Neural-network predictions for materials that may not exist (not first-principles results).

Compound; Theory; Remark; Unrelaxed Wad [J m-2]
OsRh/Al2O3 stack, with 4.5 interfacial O atoms per nm²; ML-r²SCAN; a learned potential made the glass; 1.66